# ML estimates for known or invented materials (not first-principles results)

| Formula | Space group | Functional | Predicted band gap including spin-orbit coupling [eV] |
|---|---|---|---|
| scandium nickel antimonide ScNiSb<sub>2</sub> | P4/nmm | ML-r2SCAN | 0.00 |
| Li<sub>2</sub>TeCl<sub>6</sub> | R-3 | ML-r2SCAN+rVV10 | 2.89 |
| CdP4O11 | P-1 | ML-HSE06 | 6.64 |
| potassium francium oxide KFr<sub>5</sub>O<sub>3</sub> | Pnma | ML-PBEsol | 0.61 |